Compound  Space group  System  Method  Remark  Result
F12K3Rb9S12SrTl3  P-1  -  ML-DFT-HSE06  -  predicted Eg 1.70 eV
potassium lead tin telluride K2PbSnTe4  I-42m  -  ML-r2SCAN+rVV10  -  electron effective mass 0.33 m0
Tb-Zn-Ga compound Tb2Zn2Ga  Cmmm  (041) surface plane  ML-DFT-r2SCAN  -  work function Φ 3.50 eV
C22H14Cl2O  Pc  -  ML-r2SCAN+rVV10  -  electron effective mass 5.9 m0
lanthanum cesium sulfide LaCs3S3  R-3  at 300 K  ML-DFT-r2SCAN  -  κ_lat without phonon-isotope scattering 0.83 W m⁻¹ K⁻¹
Nb  Im-3m  dilute Fe solute  ML-DFT-r2SCAN  -  impurity solution energy relative to its pure element 0.38 eV
Ag2O6PV  C2/m  -  ML-DFT-r2SCAN  -  electronic contribution to the dielectric constant 4.83
Rh-Pt-Zn compound RhPtZn6  Pmm2  (001) surface plane  ML-DFT-r2SCAN  -  surface energy 1.17 J/m^2
InPS2Zn2  Pca2_1  -  ML-DFT-HSE06  -  heat of formation -0.73 eV per atom
Mg-Pb compound Mg3Pb  Fm-3m  -  ML-PBEsol with spin–orbit coupling  -  resistivity ρ at 300 K 15.7 μΩ·cm
zinc selenide/aluminum arsenide heterojunction, strained to GaAs (001)  -  -  ML-HSE06 with spin–orbit coupling  this method failed a lab check  barrier height for electrons going from ZnSe to AlAs 0.13 eV
Nb3O5 (112) surface  P4/mmm  -  ML-r2SCAN+rVV10  -  work function Φ 3.84 eV